Values estimated by a neural network for possibly hypothetical materials (not simulated directly).

La3SrAu4 (Im-3m) | ML-r²SCAN | bulk modulus: 66 GPa
C2/c Y2SiO5(11-1)/P-3m1 SnS2(0001) | ML-r²SCAN+rVV10 (remark: this method failed a lab check) | work of separation: 0.34 J/m²
Pb2CdS3 (P-3m1) | ML-r²SCAN | static dielectric constant: 87
Mg8N5 (C2/m), (110) surface | ML-r²SCAN | work function: 3.22 eV
yttrium fluorosulfide (221) surface (P2_13) | ML-r²SCAN+rVV10 | ionization potential: 6.07 eV
Ga3AlP4 (P-43m), Ge(Al) defect | ML-HSE (remark: further charges may be stable) | transition level above valence band (+1/0): 2.20 eV
PtSi/Ge(111) contact | ML-r²SCAN | interface energy: 0.57 J/m²
P4_2/mnm RuO2(101)/Ia-3 Lu2O3(110) stack | ML-r²SCAN+rVV10 with HSE06 band edges (remark: this method failed a lab check) | electron barrier: 3.26 eV
a-Sn9Sb11Te80 | ML-r²SCAN (remark: a learned potential made the glass) | static dielectric constant: 41.8
CdSb2Se2S2 (0001) surface (R-3m) | ML-r²SCAN+rVV10 | ionization potential: 5.60 eV
Sr8MgAl2O13 (F222) | ML-HSE | formation energy: -2.72 eV/atom
germanium dioxide (P4_2/mnm), Cr(Ge) defect | ML-HSE (remark: further charges may be stable) | transition level above valence band (+1/0): 0.46 eV